Calculated results with some random noise added

| Formula | Space group | Case | Theory | Remark | Result |
|---|---|---|---|---|---|
| monoclinic HfO2 | - | sulfur-vacancy pair (SO–VHf) | approximate HSE | S_O–v_Hf can rearrange into a lower defect | (2−/4−) CTL above the VBM 3.45 eV |
| wurtzite GaN | P63mc | sulfur-vacancy pair (SN–VGa) | approximate HSE | S_N–v_Ga can rearrange into a lower defect | association energy (S_N¹⁺ + v_Ga⁰ ⇌ (S_N-v_Ga)¹⁺, energy released on pairing) 2.15 eV |